# Machine-learning estimates

| crystal | symmetry | case | theory | remark | result |
|---|---|---|---|---|---|
| Al2NP | I-42d | (110) surface, from the bulk band edges | ML-DFT-r2SCAN | - | ionisation energy 5.8 eV |
| Sr₄N₂HBr | R3̄m, No. 166 | - | ML-DFT-r2SCAN | - | high-frequency dielectric constant 4.7 |
| Sc₂TaS₆ | R3̄, No. 148 | - | ML-DFT-PBEsol | - | G 15 GPa |
| RbTlGeO₃ | Pc, No. 7 | - | ML-DFT-r2SCAN | - | heat of formation -1.6 eV per atom |
| MgNH | P6/m | Mg migration by the vacancy mechanism, charge: 3, path: the easiest | ML-r²SCAN on a learned potential's paths | - | activation energy for migration 0.9 eV |
| amorphous Fe70Ge13B17 | - | - | ML-DFT-r2SCAN | a learned potential made the glass; the modulus is about 15% above a fully relaxed glass's | Young's modulus (Y) 150 GPa |
| Bi₂Cr₅O₁₈ | C2, No. 5 | - | ML-r²SCAN+rVV10 | - | estimated electronic band gap 2.2 eV |
| Ba4Ca2Ga6Ni9 | P4/mmm | - | ML-DFT-r2SCAN | - | G 20 GPa |
| TiGe₇O₁₆ | C2/m, No. 12 | Ti vacancy, in the growth that favours it most | ML-r²SCAN with HSE06 band edges | further charges may be stable | formation energy (EF = Eg/2) 7.6 eV |
| MgZn₂O₃(100) | Cmc2₁, No. 36 | - | ML-DFT-r2SCAN | - | ionisation energy 6.3 eV |
| Cu₂CdGeS₄ (copper cadmium germanium sulfide) | Pmn2₁, No. 31 | substitutional Mg on the Cu site | ML-r²SCAN with HSE06 band edges | further charges may be stable | transition level ε(+/0) measured from the VBM 1.6 eV |
| SnGe₂I₆ | Fdd2, No. 43 | substitutional O on the I site | an ML model of the study of a defect (r²SCAN+rVV10, against HSE06's band edges, with one trapped carrier's self-interaction removed) | further charges may be stable | defect formation enthalpy at mid-gap EF under the growth conditions most favourable to the defect 1.0 eV |
| Mg₈ZnGa₂ | Cm, No. 8 | - | ML-DFT-r2SCAN | - | unscreened plasma frequency 5.1 eV |
| Ti4N3 | I4/mmm | (411) surface | ML-DFT-r2SCAN | - | specific surface energy 1.9 J m⁻² |
| a-(Al₂O₃)₀.₄₄₃(ZrO₂)₀.₄₇₃(B₂O₃)₀.₀₈₄ | - | - | ML-r²SCAN+rVV10 | a learned potential made the glass | mass density ρm 3.9 g/cm^3 |
| LaGaTeO₆ | P312, No. 149 | - | ML-DFT-r2SCAN | - | static dielectric constant ε0 14 |
| La₆RuAu₂ | P2₁/c, No. 14 | - | ML-DFT-r2SCAN | - | estimated electronic band gap 0.0 eV |
| Fe₂Zr₉Hg | P4/mmm, No. 123 | - | ML-DFT-r2SCAN | - | bulk modulus K 100 GPa |
| Ba₃Y₂S₆ | I4/mmm, No. 139 | - | ML-r²SCAN+rVV10 | - | hole mass 1.0 m_e |
| Lu₂Ti₂O₇ (lutetium dititanate) | Fd3̄m, No. 227 | vacancy-mediated O self-diffusion, ion charge: -2, path: the easiest | ML-HSE06 on a learned potential's paths | - | activation energy for migration 0.3 eV |
| In₀.₇₅Al₀.₁₈₇₅Ga₀.₀₆₂₅As/Ge₁₋ₓSnₓ (x = 0.03125) interface on Si(001) | - | - | ML-HSE06+SOC | this method failed a lab check | conduction band offset ΔEc (positive if lower in In₀.₇₅Al₀.₁₈₇₅Ga₀.₀₆₂₅As) 0.3 eV |
| RuAl(110) on WO3(010) (monoclinic tungsten trioxide structure) | - | - | ML-r²SCAN+rVV10 | this method failed a lab check | ideal work of separation 1.0 J m⁻² |
| Cs3OCl | P63/mmc | F on O's site | ML-DFT-HSE06 | further charges may be stable | transition level ε(+/0) measured from the VBM 2.8 eV |
| SrIn₉Ge₃Bi₃O₂₈ | P4mm, No. 99 | - | ML-r²SCAN, from the Fermi surface | - | average Drude plasma frequency 0.9 eV |
| amorphous Al41La37Zr22 oxynitride with 49% N | - | - | ML-r²SCAN+rVV10 | a learned potential made the glass | Young's modulus (Y) 110 GPa |
| Ag3Sb | P63/mmc | - | ML-DFT-r2SCAN | - | bulk modulus K 84 GPa |
| BaSbSAl2 | I4mm | - | ML-DFT-r2SCAN | - | bulk modulus K 47 GPa |
| VCu₂TePd₄(011̄3) | P3m1, No. 156 | - | ML-DFT-r2SCAN | - | specific surface energy 1.1 J m⁻² |
| KTaO₃/SrZrO₃ interface on LiSbO₃(001) | - | - | an ML model of a dielectric-dependent hybrid+SOC | this method failed a lab check | conduction band offset ΔEc (positive if lower in KTaO₃) 1.9 eV |
| Y₃GaC₃ | Pmma, No. 51 | - | ML-DFT-r2SCAN | - | heat of formation -0.5 eV per atom |
| NaBaHf₂PaZn₅(101̄1) | P3̄m1, No. 164 | - | ML-DFT-r2SCAN | - | work function 3.0 eV |
| In0.625Al0.375As0.875P0.125/Cd0.875Mg0.125Se0.25Te0.75 on InP(001) | - | - | ML-HSE06+SOC | this method failed a lab check | valence band offset ΔEv (positive if lower in Cd₀.₈₇₅Mg₀.₁₂₅Se₀.₂₅Te₀.₇₅) -0.3 eV |